Surrogate-model predictions

diamond-cubic Ge [Fd-3m], B on Ge's site next to O on Ge's site
functional: ML-HSE06
association energy (positive = bound) for (B_{Ge}–O_{Ge})× formed from B_{Ge}′ + O_{Ge}•: 0.4 eV

2H-MoS₂ [P6₃/mmc], Zr–Li defect pair (Zr_{Mo}–Liᵢ)
functional: ML-predicted HSE06
association energy (positive = bound) for (Zr_{Mo}–Liᵢ)′ formed from Zr_{Mo}′′ + Liᵢ•: 0.82 eV

α-quartz SiO2 [P3221], interstitial K next to interstitial Li
functional: ML-HSE06
association energy (positive = bound) for Fermi level at the conduction band minimum: 0.05 eV

alpha-Al₂O₃ [R-3c], In–Y defect pair (In_{Al}–Y_{Al})
functional: ML-estimated HSE06
association energy (positive = bound) for (In_{Al}–Y_{Al})× formed from In_{Al}× + Y_{Al}×: 0.05 eV